Machine-learning estimates, not calculations

## wurtzite AlN in P63mc, Na interstitial paired with Zr at a site normally held by Al at nearest-neighbour distance
ML-estimated HSE06 results
remark: shallow levels aren't counted
transition level above valence band (+2/+1): 3.82 eV

## monoclinic HfO2, Cu occupying one Hf site directly beside F at an interstitial site
surrogate HSE06 results
remark: shallow levels aren't counted
transition level above valence band (0/-1): 0.97 eV

## HfZrO4 in Pc, complex of yttrium at a zirconium site and a N_i interstitial, an ordered alloy
surrogate HSE06 results
remark: shallow levels aren't counted
+1/0 level, VBM-referenced: 2.12 eV

## α-Al2O3, As on Al's site next to K on Al's site
ML-HSE06 results
remark: shallow levels aren't counted
-2/-4 charge-state transition energy above the VBM: 6.76 eV

## alpha-quartz SiO2 in P3221, O vacancy paired with interstitial Li
estimated HSE06 results
remark: shallow levels aren't counted
position of the +3/+1 level above the VBM: 1.69 eV

## monoclinic ZrO2, single W atom replacing Zr as a nearest neighbour of one N atom in an interstitial position
ML-predicted HSE06 results
remark: shallow levels aren't counted
position of the +1/0 level above the VBM: 2.95 eV

## 4H-SiC, Ag-on-Si substitution in the first coordination shell of one F atom in place of a host C atom
surrogate HSE06 results
remark: shallow levels aren't counted
transition level above valence band (+2/+1): 0.52 eV

## A-La2O3, C on La's site next to interstitial Cr
ML-HSE06 results
remark: shallow levels aren't counted
-1/-3 ionization level above the VBM: 3.88 eV